## P-6m2 WN(10-10) on Pca21 CoAsS(010)
ML-r²SCAN+rVV10 results
remark: this method failed a lab check
ideal work of separation: 0.9 J m-2